However they are worded, all statements below give machine-learned estimates of the named method's results, not calculations or measurements. Some random noise has been added.

ML-predicted r2SCAN+rVV10 puts the relaxed adhesion energy (work per area to split the interface, minimized over which surface keeps the impurity) for Pt(111) on PtCoO2(01-12) (delafossite structure) with O impurities at 1.2e15 cm⁻² trapped beneath the film (remark: this method has passed no lab check, and failed one on pairs that react) at 1.5 J/m².
Applied to the Mo interstitial held at a single Sn3V defect in Ge (Fd-3m), ML-predicted HSE06 gives the trapping energy (energy released when the neutral cluster binds one more neutral interstitial) as about 2.3 eV.
With exchange and correlation described by ML-predicted r2SCAN, the interface segregation energy (lowest-energy interface site minus semiconductor bulk site) for Al at a site normally held by Si at the plane of contact between amorphous Sc0.9Al0.1O1.5 and Si(001) (remark: an idealized interface; a learned potential made the glass) is about -1.3 eV.
The table lists the ML-predicted r2SCAN dopant segregation energy for interstitial Sc at the Zr (hcp)/Si(111) interface (remark: an idealized interface) as -2.6 eV.
The ML-predicted HSE06 data give the neutral-pair binding energy (positive when the pair is more stable than its separate neutral parts) for Cr at an interstitial site with the Mn_Ga substitutional defect as its nearest neighbour in wurtzite GaN as 2.5 eV.
Within ML-predicted r2SCAN, the dopant segregation energy (positive if the dopant prefers the semiconductor interior to every interface site) for Al at a site normally held by Si at the boundary between SiGe(001) and a film of LaPd3 (remark: an idealized interface) comes to about -0.2 eV.
What does ML-predicted r2SCAN+rVV10 give for the relaxed adhesion energy (work per area to split the interface, minimized over which surface keeps the impurity) of Rh(111)/TiN(001) (rock salt structure) with O at a coverage of 3/4 ML between film and substrate (remark: this method has passed no lab check, and failed one on pairs that react)? 1.7 J/m2.
Note on zinc-blende ZnS containing one Co atom in place of a host Zn atom and Au at an interstitial site as nearest neighbours (remark: all defects neutral): binding energy with ML-predicted HSE06 is 2.29 eV.
The short answer is that the ML-predicted HSE06 pair dissociation energy (energy needed to split the neutral pair into isolated neutral defects) for the nearest-neighbour configuration of one O atom in an interstitial position and P at a site normally held by Ge in SiGe is about 0.85 eV.
